Predictions of a model fitted to DFT (not simulated directly)

Formula; Space group; Method; ħω_p (r²SCAN) [eV]
DyCuGe3; I4mm; ML-r2SCAN meta-GGA; 5.2